Estimated by a model fitted to DFT

Within surrogate r2SCAN, interstitially diffusing Hf carrying total charge +4 in zinc-blende GaAs is found to have a migration barrier of 2.31 eV. Co_int carrying total charge +2 in ZrO2 (P42/nmc) (tetragonal) was studied in ML-predicted r2SCAN, where its migration barrier equals 2.37 eV.